# Surrogate-model predictions (not first-principles results)

## AlSi2As in R3m, (10-14) surface, from the bulk band edges
ML-DFT-r2SCAN results
ionization energy: 5.22 eV